Values estimated by a neural network:

Formula; Functional; Remark; Effective work function [eV]
interface between crystalline Rh3Ru and SiO2; ML-DFT (r2SCAN); "a learned potential made the glass; this method failed a lab check"; 4.82
interface between Co3Ga and HfO2, interfacial oxygen 7 nm⁻²; ML-DFT (r2SCAN); "a learned potential made the glass; this method failed a lab check"; 5.01
interface between crystalline AlTi and HfO2, interfacial oxygen 2 nm⁻²; ML-DFT (r2SCAN); "a learned potential made the glass; this method failed a lab check"; 3.75
Bi3Ta on amorphous HfO2 with 2 O/nm² between them; ML-DFT (r2SCAN); "a learned potential made the glass; this method failed a lab check"; 4.48
Ru3Lu on amorphous Al2O3; ML-DFT (r2SCAN); "a learned potential made the glass; this method failed a lab check"; 3.87
interface between crystalline Lu3W and HfO2, interfacial oxygen 7 nm⁻²; ML-DFT (r2SCAN); "a learned potential made the glass; this method failed a lab check"; 3.34
interface between Rh3Si and HfO2, interfacial oxygen 2 nm⁻²; ML-DFT (r2SCAN); "a learned potential made the glass; this method failed a lab check"; 4.92
Zr3Be on amorphous ZrO2; ML-DFT (r2SCAN); "a learned potential made the glass; this method failed a lab check"; 3.71